Calculated results with some random noise added

{"formula": "monoclinic HfO2", "sg": "P21/c", "case": "Ta on Hf's site next to Zr on Hf's site", "xc": "approximate HSE", "complex binding energy for Ta_Hf[1+] + Zr_Hf[0] -> (Ta_Hf-Zr_Hf)[1+] (energy released on pairing) [eV]": -0.18}